Calculated results with some random noise added

approximate HSE06 run on α-quartz SiO2, Hf_Si-V_Si pair (remark: a lower state of Hf_Si–v_Si(+1) may be missing; Hf_Si–v_Si can rearrange into a lower defect) finished: +1/0 transition level relative to the CBM (downward) = 7.08 eV
approximate HSE06 run on wurtzite AlN in P63mc, O_N-Si_Al pair finished: transition level below conduction band (+2/0) = 1.58 eV
approximate HSE06 run on 2H-MoS2 in P63/mmc, one N atom in place of a host S atom with substitutional O on the S site as its nearest neighbour (remark: N_S–O_S(0) has its parts in two layers) finished: 0/-1 thermodynamic level below the CBM = 1.71 eV
approximate HSE06 run on 3C-SiC, vacancy of Si next to a vacancy of Si (remark: v_Si–v_Si(0) can rearrange into a lower defect; v_Si–v_Si(-2) can rearrange into a lower defect) finished: E_C − ε(0/-2) = 0.59 eV
approximate HSE06 run on hafnon, HfSiO4, P_Si substitutional defect in the first coordination shell of a single La atom replacing Hf finished: ε(+1/0) measured down from the conduction band edge = 7.23 eV
approximate HSE06 run on diamond, one B atom in place of a host C atom and substitutional B on the C site on neighbouring sites finished: transition level below conduction band (-1/-2) = 2.54 eV